Rough figures, taken from calculations and perturbed at random

{"formula": "monoclinic HfO2", "case": "single Hf vacancy in the first coordination shell of a single W atom replacing Hf", "xc": "approximate HSE06", "remark": "W_Hf–v_Hf(-4) may not be converged; W_Hf–v_Hf can rearrange into a lower defect", "ε(-3/-4) above the valence band maximum [eV]": 5.13}